Surrogate-model predictions

Sr hopping via vacancies in SiC [P63mc] (4H, on C's site, paired with a vacancy of C, charge +2) was studied in ML-predicted HSE06, where its migration barrier equals 4.78 eV.

Within ML-hybrid DFT (HSE06), a vanadium interstitial complexed with B substituting for Hf in orthorhombic HfO2 [No. 29] is found to have an association energy (B(Hf) (q = -1) + vanadium(i) (q = +3) ⇌ (B(Hf)–vanadium(i)) (q = +2), energy released on pairing) of 2.55 eV.